Estimates, from a fitted model

For each compound: ML-estimated band gap energy [eV]; ML-estimated mean atomic volume [Å³/atom]; ML-estimated highest phonon frequency [cm-1]
Cs$_6$CuSe$_2$O$_{10}$: 2.69, 23, 861
MoLiRbO$_4$: 4.42, 17.8, 934
Al$_{0.135}$In$_{0.48}$Ga$_{0.365}$Co$_{0.02}$P: 1.99, 23, 413
Ba3N2: 0.82, 28, 439
Ni2O4Pd0.4Pt0.6: 1.85, 10.3, 650
Ge$_2$Br$_2$O: 2.85, 26, 717
Cu$_{1.95}$Li$_{0.05}$ZnSnS$_4$: 1.49, 20, 378
Cs$_{0.61}$Rb$_{0.39}$LaTe$_2$: 2.50, 42, 139
Er3Si2BrO8: 6.16, 13.5, 1035
SrH$_8$Cl$_2$O$_4$: 6.80, 11.6, 3165
Sn$_{0.16}$Ge$_{0.84}$Se: 1.04, 24, 227
SnBa$_3$Ge$_2$Se$_8$: 1.73, 30, 298
Ge$_{0.4}$Si$_{0.6}$C: 2.70, 11.0, 884
Y$_3$Ga$_{0.2}$Fe$_{4.8}$O$_{12}$ (Ia$\bar{3}$d): 2.10, 11.8, 736
Ta$_{1.2}$Nb$_{4.8}$VSb$_3$O$_{25}$: 3.17, 14.3, 1022
Ag$_{0.2475}$Al$_{2.25}$Cd$_{0.5}$Cu$_{0.0025}$Te$_4$: 1.76, 31, 371
Ag$_6$AsS$_5$Cl: 1.48, 21, 392
Na$_{0.04}$Li$_{1.96}$In$_2$GeS$_6$: 3.45, 23, 439
Mn$_{0.9}$Al$_{0.1}$O$_2$: 1.32, 9.9, 785
La$_{0.7}$Bi$_{1.3}$S$_3$: 1.11, 25, 301
Bi4Sn0.81Te7Ge0.19 (P-3m1): 0.19, 33, 144
TiSnS3: 0.80, 22, 376
SnRbKBr$_6$: 2.86, 34, 223
Rb$_2$Cd$_3$Bi$_{16}$O$_{28}$: 2.67, 17.3, 622